Co<sub>2</sub>Si/ZnTe(001) metal-semiconductor junction by ML-r2SCAN => interface energy 1.71 J/m2
Na/AlSb(001) metal-semiconductor junction by ML-r2SCAN => interface energy -1.02 J/m2
TaGe<sub>2</sub>/GaN(0001) metal-semiconductor junction by ML-r2SCAN => interface energy 1.91 J/m2
ZrAl<sub>3</sub>/AlAs(001) metal-semiconductor junction by ML-r2SCAN => interface energy 1.05 J/m2
PdTe/CdTe(001) metal-semiconductor junction by ML-r2SCAN => interface energy 0.59 J/m2
NbPt<sub>2</sub>/ZnSe(110) metal-semiconductor junction by ML-r2SCAN => interface energy 1.43 J/m2
ZrMo<sub>2</sub>/O-terminated diamond(001) metal-semiconductor junction by ML-r2SCAN => interface energy -4.32 J/m2
Ru<sub>2</sub>P/AlN(10-10) metal-semiconductor junction by ML-r2SCAN => interface energy 2.14 J/m2
TiTe/Si(001) metal-semiconductor junction, with interfacial F by ML-r2SCAN => interface energy -0.36 J/m2
PdSn/β-Ga<sub>2</sub>O<sub>3</sub>(100) metal-semiconductor junction by ML-r2SCAN => interface energy 1.48 J/m2
CaAl<sub>2</sub>/CdSe(0001) metal-semiconductor junction by ML-r2SCAN => interface energy -1.25 J/m2
YSi/InAlP<sub>2</sub>(001) metal-semiconductor junction by ML-r2SCAN => interface energy -0.57 J/m2
Au<sub>5</sub>Sn/c-BN(110) metal-semiconductor junction by ML-r2SCAN => interface energy 3.38 J/m2
WN/AlN(000-1) metal-semiconductor junction by ML-r2SCAN => interface energy -0.14 J/m2
HfB2 on AlGaSb2(001) by ML-r2SCAN => interface energy 2.14 J/m2
TaMoN/Si(111) metal-semiconductor junction by ML-r2SCAN => interface energy 0.43 J/m2
PtBi/InAlAs<sub>2</sub>(001) metal-semiconductor junction by ML-r2SCAN => interface energy 0.58 J/m2
Pd<sub>2</sub>Si/6H-SiC(000-1) metal-semiconductor junction by ML-r2SCAN => interface energy 1.84 J/m2
TiPt<sub>3</sub>/4H-SiC(0001) metal-semiconductor junction by ML-r2SCAN => interface energy 0.97 J/m2
Zr<sub>2</sub>Pd/CdTe(001) metal-semiconductor junction by ML-r2SCAN => interface energy 0.10 J/m2
TaIr on CdS(0001) by ML-r2SCAN => interface energy 0.82 J/m2
Pt<sub>7</sub>Cu/InAlAs<sub>2</sub>(001) metal-semiconductor junction by ML-r2SCAN => interface energy -0.41 J/m2
YAg on InAlP2(110) by ML-r2SCAN => interface energy -1.32 J/m2
Ta<sub>5</sub>Sb<sub>4</sub>/Ge(111) metal-semiconductor junction by ML-r2SCAN => interface energy 0.93 J/m2